Learned estimates of DFT results.

According to ML-r²SCAN, Ta0.61Ga0.24W0.15O2.335 glass (remark: a learned potential made the glass) has a static dielectric constant of 14.1. According to ML-r2SCAN with HSE06 band edges, interstitial Be in ZnBe7O8 (C2) (remark: further charges may be stable) has a charge-state transition level (+1/0) referenced to the VBM of 5.61 eV. According to ML-r²SCAN, a ZnScInS4(103) slab (Imma, orthorhombic) has an ionization potential (IP) of 6.06 eV. At the ML-HSE level, the (1-10) surface of C2H5NaN3O3PS2 (P-1) (from the bulk band edges) shows an ionization potential (IP) of 6.76 eV.